Approximate values from a learned model for possibly hypothetical materials (not simulated directly)

* P6_3/mmc MoSe2(0001) covered by P-3m1 CaZn2As2(0001): ML-r²SCAN+rVV10 (remark: this method failed a lab check) work of separation 0.41 J/m²
* Cmcm HfTe5(010) covered by R-3m NaLuS2(0001): ML-r²SCAN+rVV10 (remark: this method failed a lab check) work of separation 0.28 J/m²
* Cmcm ZrSi2(021) covered by Pm-3m MgPd(110): ML-r²SCAN+rVV10 (remark: this method failed a lab check) work of separation 2.42 J/m²
* I4/mmm SnF4(001) on I-42d CuGaSe2(101): ML-r²SCAN+rVV10 (remark: this method failed a lab check) work of separation 0.32 J/m²
* Fm-3m PbSe(100) covered by R-3 CaPtF6(01-12): ML-r²SCAN+rVV10 (remark: this method failed a lab check) work of separation 0.33 J/m²
* R-3m LaCuO2(01-12) on P-4m2 InGaAs2(100) [zincblende (110)]: ML-r²SCAN+rVV10 (remark: this method failed a lab check) work of separation 0.68 J/m²
* R-3 CaMgC2O6(21-34) covered by P2_1/m HfS3(001): ML-r²SCAN+rVV10 (remark: this method failed a lab check) work of separation 0.27 J/m²
* F-43m AlP(110) covered by P4/mmm SrNb4O6(001): ML-r²SCAN+rVV10 (remark: this method failed a lab check) work of separation 0.85 J/m²
* C2/m CuAl(001) covered by I4_1md NbAs(001): ML-r²SCAN+rVV10 (remark: this method failed a lab check) work of separation 3.78 J/m²
* P6_3/mmc La(0001) covered by I4/mmm Ca4As2O(001): ML-r²SCAN+rVV10 (remark: this method failed a lab check) work of separation 1.18 J/m²
* Aea2 Si2CN4(100) covered by P2_13 RuSi(110), fit 2: ML-r²SCAN+rVV10 (remark: this method failed a lab check) work of separation 1.65 J/m²
* P6_3/mmc BaAgP(11-20) covered by R-3m KTbS2(10-14): ML-r²SCAN+rVV10 (remark: this method failed a lab check) work of separation 0.76 J/m²
* I4/mmm Rb2HgO2(110) on P63/mmc WSe2(0001): ML-r²SCAN+rVV10 (remark: this method failed a lab check) work of separation 0.31 J/m²
* Pnma YF3(010) covered by Pmn2_1 Cu2CdSiSe4(010): ML-r²SCAN+rVV10 (remark: this method failed a lab check) work of separation 0.31 J/m²
* F-43m GaAs(111)A covered by P6_3/mmc MnTe(0001), fit 2: ML-r²SCAN+rVV10 (remark: this method failed a lab check) work of separation 0.97 J/m²
* Pnma CaSc2O4(001) covered by P2/c ScTaO4(010): ML-r²SCAN+rVV10 (remark: this method failed a lab check) work of separation 1.77 J/m²
* I4/mcm Mo5Si3(101) covered by R-3m SrSn2As2(0001): ML-r²SCAN+rVV10 (remark: this method failed a lab check) work of separation 1.81 J/m²
* P4/nmm SnO(001) on P41212 SiO2(101): ML-r²SCAN+rVV10 (remark: this method failed a lab check) work of separation 1.28 J/m²
* P4_2/mnm SnO2(100) covered by P4/mmm TiAlN2(001) [rock salt (100)]: ML-r²SCAN+rVV10 (remark: this method failed a lab check) work of separation 3.08 J/m²
* Pnma TcP3(100) covered by P3_121 Te(10-10): ML-r²SCAN+rVV10 (remark: this method failed a lab check) work of separation 0.91 J/m²
* Pnma LaScO3(001) covered by Fm-3m NaF(100): ML-r²SCAN+rVV10 (remark: this method failed a lab check) work of separation 0.63 J/m²
* P-3m1 MgI2(0001) on Fm-3m Cu(110), fit 4: ML-r²SCAN+rVV10 (remark: this method failed a lab check) work of separation 0.58 J/m²
* Fm-3m PbSe(100) covered by I4/mmm SnF4(001): ML-r²SCAN+rVV10 (remark: this method failed a lab check) work of separation 0.34 J/m²
* P3_221 SiO2(10-10) covered by P6_3/mcm Ta5N6(10-10): ML-r²SCAN+rVV10 (remark: this method failed a lab check) work of separation 3.83 J/m²
* Fm-3m ScS(100) covered by Pmc2_1 ScAlN2(110) [wurtzite (10-10)], fit 2: ML-r²SCAN+rVV10 (remark: this method failed a lab check) work of separation 1.42 J/m²
* P6_3/mcm Hf5Al3N(10-10) covered by P2_1/m Zn3Mo2O9(001): ML-r²SCAN+rVV10 (remark: this method failed a lab check) work of separation 2.66 J/m²
* Pa-3 ZnSe2(110) covered by Fm-3m Ir(111): ML-r²SCAN+rVV10 (remark: this method failed a lab check) work of separation 2.16 J/m²
* R-3m CuCrO2(1-102) covered by R-3m LiRhO2(10-14): ML-r²SCAN+rVV10 (remark: this method failed a lab check) work of separation 2.40 J/m²
* 4H SiC(11-20) on P2/c InTaO4(010): ML-r²SCAN+rVV10 (remark: this method failed a lab check) work of separation 3.13 J/m²
* Pnma Sb2S3(101) covered by F-43m ZnSe(110): ML-r²SCAN+rVV10 (remark: this method failed a lab check) work of separation 0.26 J/m²
* Fm-3m PbSe(100) covered by Fm-3m CaF2(110), fit 2: ML-r²SCAN+rVV10 (remark: this method failed a lab check) work of separation 0.37 J/m²
* F-43m CdS(100) covered by Pm-3m KMgF3(100), fit 2: ML-r²SCAN+rVV10 (remark: this method failed a lab check) work of separation 0.62 J/m²